Estimates, from a fitted model

For each compound: ML-estimated band gap E_g [electron volts]; ML-estimated mean atomic volume [Å³]
rubidium zinc phosphate (RbZnPO$_{4}$): 6.34 15.72
TlGaGeTe$_{4}$: 0.77 32.4
Sr$_{2}$Ca$_{3}$Bi$_{4}$TeO$_{14}$: 2.67 15.13
La$_{10}$Te$_{14}$O: 1.14 32.4
IrS0.08Se1.92: 0.83 19.13
Cu1.85Ag0.15ZnSnSe4: 1.00 23.2
NaCaEuTe3: 1.69 32.9
RbGd0.5Lu0.5S2: 3.79 27.0
P21/c Sr0.98Ba0.02SeO4: 4.79 14.60
K7O8RbSi2: 4.85 17.89
Sn$_{2}$MoO$_{5}$: 2.28 15.64
CsGd0.9Tb0.1Te4: 0.93 36.9
LaMg$_{3}$P$_{3}$: 1.12 22.6
La$_{2}$Ga$_{0.2475}$B$_{0.0825}$SbS$_{5}$: 1.89 24.2
SnI$_{1.96}$Br$_{0.04}$: 2.45 38.3
PSnSe: 0.92 24.2